A fitted model's guesses for materials that may not exist

non-crystalline As43Sb57 | ML-r2SCAN meta-GGA (remark: a learned potential made the glass) | zero-frequency dielectric constant: 34.9
non-crystalline (SiO2)0.63(WO3)0.16(CaO)0.15(ZnO)0.06 | ML-r2SCAN meta-GGA (remark: a learned potential made the glass) | zero-frequency dielectric constant: 6.21
non-crystalline (Ga2O3)0.73(Na2O)0.2(Al2O3)0.07 | ML-r2SCAN meta-GGA (remark: a learned potential made the glass) | zero-frequency dielectric constant: 10.0
non-crystalline (ZnO)0.86(HfO2)0.14 | ML-r2SCAN meta-GGA (remark: a learned potential made the glass) | zero-frequency dielectric constant: 14.0
non-crystalline (In2O3)0.755(ZnO)0.182(Ga2O3)0.064 | ML-r2SCAN meta-GGA (remark: a learned potential made the glass) | zero-frequency dielectric constant: 15.6
non-crystalline (SiO2)0.49(SnO2)0.365(HfO2)0.104(In2O3)0.042 | ML-r2SCAN meta-GGA (remark: a learned potential made the glass) | zero-frequency dielectric constant: 8.9
amorphous La0.45Si0.38Hf0.17Ox | ML-r2SCAN meta-GGA (remark: a learned potential made the glass) | zero-frequency dielectric constant: 15.3
non-crystalline (Al2O3)0.49(La2O3)0.47(Ta2O5)0.04 | ML-r2SCAN meta-GGA (remark: a learned potential made the glass) | zero-frequency dielectric constant: 17.1
amorphous Hf69Ti26Sr5 oxide | ML-r2SCAN meta-GGA (remark: a learned potential made the glass) | zero-frequency dielectric constant: 20.7
amorphous In40Al30Si16Sn14 oxide | ML-r2SCAN meta-GGA (remark: a learned potential made the glass) | zero-frequency dielectric constant: 11.4
amorphous As20In25Se55 | ML-r2SCAN meta-GGA (remark: a learned potential made the glass) | zero-frequency dielectric constant: 17.0
non-crystalline (HfO2)0.592(Lu2O3)0.296(Ta2O5)0.113 | ML-r2SCAN meta-GGA (remark: a learned potential made the glass) | zero-frequency dielectric constant: 17.6